In place of calculations or measurements, all entries below give a machine-learned model's estimate of what the named method would yield. Some random noise has been added.

We report the ML-estimated r2SCAN separation energy per unit area (after relaxation, impurity kept on the side that minimizes the energy) for delafossite-type PtCoO2(01-12) covered first with 5.8 Cl atoms per square nanometre and then with palladium(001) (remark: not checked against measurements) as 0.4 J/m².
Turning to interstitial Fe next to interstitial O in rutile SnO2 (P42/mnm), the ML-estimated HSE06 pair binding energy (energy released on pairing) for neutral pair from neutral constituents amounts to 1.74 eV.
For the Ge3InV complex in diamond cubic Si (Fd-3m), the total binding energy (energy released on assembling the neutral cluster from isolated neutral defects) expected from ML-estimated HSE06 is about 3.6 eV.
ML-estimated r2SCAN+rVV10 work of separation for nickel(001) on gallium oxide (010) (β-gallia type) with 5.8e14 H atoms per square centimetre trapped beneath the film (remark: this method failed a lab check: a work of adhesion's change between two substrates): about 1.9 J/m².
What does ML-estimated r2SCAN give for the solute segregation energy (energy with the dopant at its preferred interface site less that with it in the semiconductor) of substitutional Ga on the Si site at the interface between Zr2Ni and SiGe(001) (remark: an idealized interface)? -0.6 eV.
The value we adopt for the ML-estimated HSE06 binding energy of the complex for neutral defects (positive if bound) of B on Si's site next to Pd on Si's site in zinc-blende SiGe (F-43m, an ordered alloy) is -0.40 eV.
Q: What is the ML-estimated HSE06 binding energy of the complex (positive if bound) for neutral defects for manganese on the silicon site neighboring a copper interstitial in zinc-blende SiGe (chemically ordered alloy)? A: 1.91 eV.
For reference, the ML-estimated r2SCAN bulk-to-interface transfer energy (dopant energy at the best interface site minus that in the semiconductor) for Er3Si5 (AlB2 type with ordered vacancies) on germanium(001) with interstitial Hf at the interface (remark: an idealized interface) is -2.3 eV.
Density functional theory with ML-estimated HSE06 puts the interstitial detachment energy (cost of moving the added interstitial far from the cluster, all species neutral) for diamond-cubic Ge containing an extra Ta atom between lattice sites attached to the MgV cluster at about 2.5 eV.
Our ML-estimated r2SCAN estimate of the relaxed separation work (lower of the values for leaving the impurity on the film or on the substrate) for the cobalt aluminide (110)-on-rhombohedral MoB2-type molybdenum diboride (10-14) interface carrying 7.1e14 atoms/cm² of N (remark: not checked against measurements) is 2.51 J/m².
The ML-estimated HSE06 functional places the binding energy (positive if they attract) (between neutral defects) for an As–Cl defect pair (As_S–Cl_i) in molybdenite (MoS2) (P6_3/mmc, #194) at 1.2 eV.
Estimated pairing energy for neutral pair from neutral constituents (positive means attraction) for a Sn–Li defect pair (Sn_{Hf}–Li_{Hf}) in monoclinic HfO2 (ML-estimated HSE06): about 0.27 eV.
The ML-estimated r2SCAN result for the film-substrate work of separation (including relaxation, with the impurity remaining on the surface where it is more stable) of niobium(110) on ζ-Fe2N-type dimolybdenum carbide (111) with H at 10.2 atoms per nm² trapped beneath the film (remark: not checked against measurements) is about 2.6 J/m².
The ML-estimated r2SCAN number for the relaxed work of separation of iridium(111) on Ti-terminated 211 MAX-type Ti2AlN(0001) with 1.3e15 S atoms per square centimetre where the two meet (remark: not checked against measurements) is about 0.8 J/m².
The ML-estimated r2SCAN+rVV10 number for the relaxed adhesion energy (work per area to split the interface, minimized over which surface keeps the impurity) of an overlayer of lead(111) on V-terminated 211 MAX-type vanadium aluminum carbide (0001) with Cl at 3.2 atoms per nm² at the buried interface (remark: this method has passed no lab check, and failed one on pairs that react) is 1.5 J/m².
Note on an overlayer of CuZn(110) on Zr-terminated 211 MAX-type zirconium tin carbide (0001) with B at a coverage of 0.81 ML at the buried interface (remark: not checked against measurements): relaxed separation work with ML-estimated r2SCAN is 3.5 J/m².
